Estimates, from a fitted model

For each compound: ML-estimated Debye temperature θ_D [kelvin]; ML-estimated linear coefficient of thermal expansion [10⁻⁶/K]; ML-estimated volume per atom V₀ [Å³ per atom]; ML-estimated total thermal conductivity [W/(m K)]
Rb2 Te5: 136, 29.8, 39.3, 0.73
Mg1 Sb4 Se7: 204, 16.8, 26.2, 0.9
Sr₀.₇₉Co₀.₂₁Fe₂As₂: 272, 15.4, 18.32, 2.3
Al4 Fe2 Ir1 Ru1: 470, 11.1, 13.08, 17
monoclinic NBr₀.₈₅I₀.₁₅ (P2₁/c, no. 14): 118, 36.9, 27.3, 1.1
Au₀.₁₆Pd₀.₈₄Te₂: 207, 13.9, 24.4, 14
Ba1 Ge2 Rh2: 261, 12.4, 20.8, 24
Zr6Mn5Al7: 420, 11.1, 16.91, 7.4